Machine-learning estimates, not calculations

## Er (0001)/ZrH$_2$ (101)
surrogate r²SCAN+rVV10 results
W$_{sep}$: 2.27 J/m²

## ScSb (100)/CdSnAs$_2$ (100)
surrogate r²SCAN+rVV10 results
remark: this method failed a lab check: work of separation
W$_{sep}$: 0.72 J/m²

## BaZrN$_2$ (001)/Cu$_3$TaSe$_4$ (100)
surrogate r²SCAN+rVV10 results
W$_{sep}$: 1.26 J/m²

## P63/mmc Tc(0001) on Fd-3m TiW(111) [bcc (111)]
surrogate r²SCAN+rVV10 results
W$_{sep}$: 4.64 J/m²

## Cmcm ScGe(111) on Cc Cu2SiSe3(010)
surrogate r²SCAN+rVV10 results
remark: this method failed a lab check: work of separation
W$_{sep}$: 1.37 J/m²

## Fm-3m Ni(111) on Pm-3m FeRh(100)
surrogate r²SCAN+rVV10 results
W$_{sep}$: 4.88 J/m²

## B$_6$P (01$\bar{1}$2)/Ba$_3$MgNb$_2$O$_9$ (0001)
surrogate r²SCAN+rVV10 results
W$_{sep}$: 1.72 J/m²

## TaC (100)/FeAl$_3$Si$_2$ (100)
surrogate r²SCAN+rVV10 results
W$_{sep}$: 1.69 J/m²

## PdAs$_2$ (110)/Cr (110)
surrogate r²SCAN+rVV10 results
W$_{sep}$: 3.09 J/m²

## Ni$_3$C (10$\bar{1}$4)/ZrMo$_2$ (110)
surrogate r²SCAN+rVV10 results
W$_{sep}$: 4.96 J/m²

## ZrB$_{12}$ (110)/ScNbO$_4$ (110)
surrogate r²SCAN+rVV10 results
remark: this method failed a lab check: work of separation
W$_{sep}$: 1.96 J/m²

## CaMg$_2$N$_2$ (0001)/SiS$_2$ (110)
surrogate r²SCAN+rVV10 results
W$_{sep}$: 0.23 J/m²

## PtCoO$_2$ (0001)/Ta$_2$C (01$\bar{1}$1)
surrogate r²SCAN+rVV10 results
W$_{sep}$: 5.85 J/m²

## Pm-3m TiRe(100) on P213 PtAl(100)
surrogate r²SCAN+rVV10 results
W$_{sep}$: 4.06 J/m²

## R-3m RbLaS2(10-11) on Fd-3m Si(110)
surrogate r²SCAN+rVV10 results
W$_{sep}$: 1.02 J/m²

## NaMgF$_3$ (010)/MgCN$_2$ (01$\bar{1}$2)
surrogate r²SCAN+rVV10 results
W$_{sep}$: 0.82 J/m²

## CoGe$_2$ (110)/Sr$_2$In$_2$O$_5$ (100)
surrogate r²SCAN+rVV10 results
remark: this method failed a lab check: work of separation
W$_{sep}$: 2.95 J/m²

## CoSi$_2$ (111)/SrZnO$_2$ (001)
surrogate r²SCAN+rVV10 results
remark: this method failed a lab check: work of separation
W$_{sep}$: 1.86 J/m²

## SrS (100)/BaSnO$_3$ (110)
surrogate r²SCAN+rVV10 results
W$_{sep}$: 0.75 J/m²

## Ag (111)/Mg-terminated MgB$_2$ (0001) interface
surrogate r²SCAN+rVV10 results
remark: this method has passed no lab check, and failed one on pairs that react
W$_{sep}$: 2.3 J/m²

## Hf$_3$Te$_2$ (001)/Ba$_2$MgWO$_6$ (100)
surrogate r²SCAN+rVV10 results
remark: this method failed a lab check: work of separation
W$_{sep}$: 0.4 J/m²

## La$_2$GeI$_2$ (0001)/K$_3$Sb (0001)
surrogate r²SCAN+rVV10 results
W$_{sep}$: 0.31 J/m²

## TaGe$_2$ (0001)/Xe (111)
surrogate r²SCAN+rVV10 results
remark: this method failed a lab check: work of separation
W$_{sep}$: 0.29 J/m²

## PbSe (100)/Ga$_3$PO$_7$ (11$\bar{2}$0)
surrogate r²SCAN+rVV10 results
W$_{sep}$: 1.58 J/m²